Estimates for ideal, clean interfaces

| Formula | Functional | Remark | W_sep [J m⁻²] |
|---|---|---|---|
| Al(001)/V₂O₅(001) | ML-estimated r2SCAN+rVV10 | this method failed a lab check: a work of adhesion's change between two substrates | 2.21 |
| InI(111) with a PbTe(110) overlayer | ML-estimated r2SCAN+rVV10 | - | 0.38 |